ML-r²SCAN gives the (100) AsBaFMn surface (P4/nmm) (from the bulk band edges) an ionization potential (IP) of 3.44 eV.

ML-HSE predicts that the (110) IrO5Sr3 surface (Pnnm) (from the bulk band edges) has an ionization potential (IP) of 3.34 eV.

ML-HSE gives the (001) As6CaMgSb2Si4 surface (I-4) (from the bulk band edges) an ionization potential (IP) of 5.17 eV.

ML-HSE gives the (2-1-13) Be3CoF21Mn6 surface (R3) (from the bulk band edges) an ionization potential (IP) of 8.19 eV.

ML-HSE gives the (010) surface of SrAl4O7 (Pmn21) (from the bulk band edges) an ionization potential (IP) of 8.06 eV.

ML-HSE predicts that the (10-12) surface of EuMg2OsH8 (P-3m1) (from the bulk band edges) has an ionization potential (IP) of 4.31 eV.

ML-HSE predicts that the (011) Ba3CdS10Se5Y6Zn2 surface (P1) (from the bulk band edges) has an ionization potential (IP) of 6.06 eV.

ML-HSE gives the (10-1) Ba5O9Sn2 surface (C2) (from the bulk band edges) an ionization potential (IP) of 4.65 eV.

ML-HSE gives the (001) surface plane of CuF2 (copper difluoride) (Pbca) (from the bulk band edges) an ionization potential (IP) of 9.06 eV.

ML-r²SCAN gives the (1-10) F6InTa surface (P1) (from the bulk band edges) an ionization potential (IP) of 7.33 eV.

ML-r²SCAN predicts that the (010) Al2O6ScY surface (Pmn21) (from the bulk band edges) has an ionization potential (IP) of 7.20 eV.

ML-HSE predicts that the (331) surface of BaCaAuBi (F-43m) (from the bulk band edges) has an ionization potential (IP) of 3.12 eV.

ML-r²SCAN gives the (001) Hg3MnO5 surface (P21) (from the bulk band edges) an ionization potential (IP) of 6.50 eV.

ML-HSE gives the (100) Cs2F5Fe surface (P4/mmm) (from the bulk band edges) an ionization potential (IP) of 6.82 eV.

ML-r2SCAN+U predicts that the (100) As4Mo2O16Sr surface (P21/c) (from the bulk band edges) has an ionization potential (IP) of 8.36 eV.

ML-HSE gives the (010) In2O6RhSr surface (P21/c) (from the bulk band edges) an ionization potential (IP) of 5.62 eV.